Machine-learning estimates, not calculations

formula & symmetry & case & theory & result \\
\hline
4H-SiC & P63mc & Fe on C's site next to a vacancy of Si & ML-predicted HSE06 & binding energy (positive if they attract) (Fe_C(+2) + v_Si(0) → Fe_C–v_Si(+2)) 4.43 eV \\
HfZrO4 & Pc & Na on Hf's site next to a vacancy of O, an ordered alloy & estimated HSE06 & binding energy (positive if they attract) (Na_Hf(-3) + v_O(-2) → Na_Hf–v_O(-5)) -0.43 eV \\